Surrogate-model predictions

Compound & Space group & System & Method & Result \\
\hline
c-In2O3 & - & complex of substitutional Be on the In sublattice and Hf in place of one In atom & ML-HSE06 & binding energy of the 0 complex 0.52 eV \\
4H-SiC & P63mc & single Cr atom replacing Si immediately neighbouring the Pd-on-Si substitution & surrogate HSE06 & fixed-charge binding energy for Cr_Si(-1) + Pd_Si(-2) → Cr_Si–Pd_Si(-3) -0.5 eV \\
silicon & - & N at a Si site beside Ag on the Si site & ML-estimated HSE06 & binding energy with the Fermi level at the valence band's top 1.44 eV \\
wurtzite AlN & P63mc & vacancy of Al next to interstitial vanadium (V, which isn't a vacancy) & surrogate HSE06 hybrid DFT & binding energy (positive if they attract) (Fermi level at the conduction band's bottom) 2.3 eV \\
diamond-cubic Ge & - & single Sb atom replacing Ge as a nearest neighbour of the Li interstitial & estimated HSE06 & energy released by the reaction Sb_Ge(+1) + Li_i(+1) + 2 e⁻ → Sb_Ge–Li_i(0) -0.08 eV \\
zinc-blende CdTe & F-43m & first-neighbour pair formed by one Zr atom in place of a host Cd atom and an extra Be atom between lattice sites & surrogate HSE06 & charge-neutral pair binding energy 0.43 eV \\
anatase TiO2 & - & Cu at a Ti site next to an extra, interstitial H atom & surrogate HSE06 & reaction energy gain for Cu_Ti(-2) + H_i(+1) → Cu_Ti–H_i(-1) 0.57 eV \\
zinc-blende ZnTe & - & single Zr atom replacing Zn paired with Br substituting for Te at nearest-neighbour distance & estimated HSE06 & binding energy (positive if they attract) (Br_Te(0) + Zr_Zn(0) → Br_Te–Zr_Zn(0)) 0.61 eV \\